Estimates for ideal, clean interfaces

[ML-estimated r2SCAN+rVV10] B-terminated AlB₂(0001)–Pt₃Sn(111) interface (remark: this method has passed no lab check, and failed one on pairs that react): work of separation = 2.27 J/m2
[ML-estimated r2SCAN+rVV10] Al-terminated V₂AlC(0001)–La(001) interface (remark: this method has passed no lab check, and failed one on pairs that react): work of separation = 2.24 J/m2